Approximate values: calculated results with some random noise added.

If approximate r²SCAN is used for Te in place of Ge or Si at the interface of Si0.5Ge0.5 on Ge(001) (1.55×10¹⁴ per cm²) (remark: the alloy is an ordered stand-in), the resulting E(Ge site, interior of Ge) − E(main interface site) is 0.17 eV.
As for As incorporated on the N sublattice at the AlN-on-GaN(0001) interface (impurity sheet density 2.85×10¹⁴ cm⁻²), the energy for N-site substitution in the second GaN atomic layer with respect to the main interfacial site with approximate HSE comes out at about 0.00 eV.
The table lists the approximate r²SCAN site energy when replacing arsenic in the interior of In0.5Al0.5As, with the main interface site taken as zero for substitutional Sb on the As or P site at the In0.5Al0.5As/InP(001) heterointerface (impurity sheet density 1.43×10¹⁴ cm⁻²) as about 0.07 eV.
What does approximate r²SCAN give for the energy for As-site substitution in the second AlAs atomic layer with respect to the main interfacial site of Sb incorporated on the As sublattice at the AlAs-on-GaAs(001) interface (impurity sheet density 1.56×10¹⁴ cm⁻²)? 0.3 eV.
For N in place of Ge or Si at the interface of Ge on Si(111) (1.95×10¹⁴ per cm²) (remark: another sort of site lies lower), the approximate r²SCAN energy on the substitutional site in the first atomic layer of Si relative to the main interface site is about 0.5 eV.
The entry for In in place of Ge or Si at the interface of Si0.5Ge0.5 on Ge(001) (1.55×10¹⁴ per cm²) (remark: the alloy is an ordered stand-in) records the approximate HSE E(Ge site, interior of Ge) − E(main interface site) as about -0.10 eV.
Q: What is the approximate HSE energy difference ΔE (substitutional site in the 2nd Si atomic plane minus main interfacial site) for the Si0.5Ge0.5/Si(001) heterojunction with As on an interfacial Ge or Si site (impurity sheet density 1.69×10¹⁴ cm⁻²) (remark: the alloy is an ordered stand-in)? A: about -0.04 eV.
Within approximate HSE, the E(Si site, interior of Si) − E(main interface site) for the Si0.5Ge0.5/Si(001) heterojunction with In on an interfacial Ge or Si site (impurity sheet density 1.69×10¹⁴ cm⁻²) (remark: the alloy is an ordered stand-in) comes to about 0.3 eV.
Approximate r²SCAN predicts the E(Ge site, interior of Ge) − E(main interface site) for Pb incorporated on Ge or Si sites at the boundary between the Ge layer and the underlying Si(111) (impurity sheet density 1.95×10¹⁴ cm⁻²) to be about 0.12 eV.
As for Te in place of Ge or Si at the interface of Si on Si0.75Ge0.25(001) (1.66×10¹⁴ per cm²) (remark: the alloy is an ordered stand-in), the energy for Si-site substitution in the second Si0.75Ge0.25 atomic layer with respect to the main interfacial site with approximate HSE comes out at about 0.0 eV.
Note on the Ge/Si0.25Ge0.75(001) heterojunction with an interfacial Ge or Si atom replaced by Ga (impurity sheet density 1.59×10¹⁴ cm⁻²) (remark: the alloy is an ordered stand-in): energy for Ge-site substitution in the second Si0.25Ge0.75 atomic layer with respect to the main interfacial site with approximate r²SCAN is 0.1 eV.
Entry for Se incorporated on the As sublattice at the In0.25Ga0.75As-on-GaAs(001) interface (impurity sheet density 1.56×10¹⁴ cm⁻²): approximate HSE energy for As-site substitution in the second GaAs atomic layer with respect to the main interfacial site = about 0.1 eV.
